Surrogate-model predictions

ML-r2SCAN+rVV10 gives the CsCl-type YAg(111)/ζ-Fe2N-type V2C(010) interface a work of separation of 3.11 J/m².
ML-r2SCAN+rVV10 predicts that the tetragonal Sn(100)/B2 SmRh(111) interface has a work of separation of 2.51 J/m².
ML-r2SCAN+rVV10 gives the cubic MgPd(100)/hexagonal Mg(10-11) interface a work of separation of 3.33 J/m².
ML-r2SCAN+rVV10 predicts that Pm-3m LiTl(100) on Pnma PdGe(111) has a work of separation of 2.02 J/m².
ML-r2SCAN+rVV10 gives Pm-3m LiTl(100) on Pnma YCuS2(001) (remark: this method failed a lab check: work of separation) a work of separation of 0.88 J/m².
ML-r2SCAN+rVV10 predicts that the trigonal Sb2Te(0001)/trigonal Ti3O(0001) interface has a work of separation of 2.3 J/m².
ML-r2SCAN+rVV10 gives the cubic SrF2(110)/orthorhombic LaYO3(100) interface a work of separation of 0.99 J/m².
ML-r2SCAN+rVV10 predicts that the orthorhombic YGe3(010)/trigonal CaI2(0001) interface (remark: this method failed a lab check: work of separation) has a work of separation of 0.47 J/m².
ML-r2SCAN+rVV10 gives P6322 Ni3N(0001) on P63/mmc InSe(0001) (remark: this method failed a lab check: work of separation) a work of separation of 1.23 J/m².
ML-r2SCAN+rVV10 gives the orthorhombic Hf3AlN(001)/face-centered cubic Pt(110) interface a work of separation of 5.8 J/m².
ML-r2SCAN+rVV10 predicts that Ag(001) deposited on spinel-type ZnGa2O4(001) (remark: this method failed a lab check: a work of adhesion's change between two substrates) has a work of separation of 1.15 J/m².
ML-r2SCAN+rVV10 gives Mo(110) deposited on B-ended rhombohedral MoB2-type MoB2(0001) (remark: this method has passed no lab check, and failed one on pairs that react) a work of separation of 4.8 J/m².
ML-r2SCAN+rVV10 predicts that the orthorhombic La3TaO7(100)/chalcopyrite CaGeN2(001) interface has a work of separation of 1.25 J/m².
ML-r2SCAN+rVV10 predicts that the hexagonal TaS2(0001)/tetragonal LaOF(100) interface (remark: this method failed a lab check: work of separation) has a work of separation of 0.59 J/m².
ML-r2SCAN+rVV10 gives the orthorhombic SrBi2Ta2O9(100)/cubic TlBr(100) interface a work of separation of 0.4 J/m².
ML-r2SCAN+rVV10 gives Pm-3m Pd3Sn(100) on P63/mmc CrSb(10-10) a work of separation of 2.64 J/m².
ML-r2SCAN+rVV10 gives Im-3m W(110) on Fm-3m YPo(100) a work of separation of 1.93 J/m².
ML-r2SCAN+rVV10 predicts that the bixbyite Dy2O3(110)/tetragonal Ga2AsP(112) [zincblende (110)] interface has a work of separation of 1.4 J/m².
ML-r2SCAN+rVV10 predicts that the FeSi-type PdGa(111)/cubic Mo3Ge(100) interface has a work of separation of 3.74 J/m².
ML-r2SCAN+rVV10 predicts that the cubic Ir(110)/tetragonal TiAl3(101) interface has a work of separation of 5.29 J/m².
ML-r2SCAN+rVV10 gives the monoclinic Ta2O5(100)/orthorhombic Ag2SO4(001) interface a work of separation of 1.26 J/m².
ML-r2SCAN+rVV10 predicts that the tetragonal MnPd(001)/1T-PtTe2(0001) interface has a work of separation of 1.78 J/m².
ML-r2SCAN+rVV10 predicts that the tetragonal TiSb2(101)/rhombohedral LaCuO2(11-20) interface (remark: this method failed a lab check: work of separation) has a work of separation of 1.08 J/m².
ML-r2SCAN+rVV10 predicts that P6/mmm NbB2(11-20) on Fm-3m Rh(100) has a work of separation of 5.2 J/m².
ML-r2SCAN+rVV10 gives I41/amd Mo2N(001) on P-4m2 CdZnTe2(112) [zincblende (110)] (remark: this method failed a lab check: work of separation) a work of separation of 1.48 J/m².
ML-r2SCAN+rVV10 gives the hexagonal CuScO2(11-20)/monoclinic Ba2ZnO3(001) interface a work of separation of 1.46 J/m².
ML-r2SCAN+rVV10 predicts that the cubic CoGa(110)/rhombohedral PdCoO2(01-12) interface has a work of separation of 2.31 J/m².
ML-r2SCAN+rVV10 predicts that the cubic Mo3Ge(100)/H-phase Ti2AlN(0001) interface has a work of separation of 4.9 J/m².
ML-r2SCAN+rVV10 predicts that the hexagonal YB2(10-11)/tetragonal VNi3(001) interface has a work of separation of 3.79 J/m².
ML-r2SCAN+rVV10 gives the NiAs-type RhTe(10-10)/cubic YSb(100) interface a work of separation of 0.49 J/m².
ML-r2SCAN+rVV10 gives P42/mnm ZnF2(100) on P4/nmm BaHCl(001) a work of separation of 0.43 J/m².
ML-r2SCAN+rVV10 predicts that the hexagonal InN(10-10)/tetragonal CaMoO4(001) interface has a work of separation of 0.81 J/m².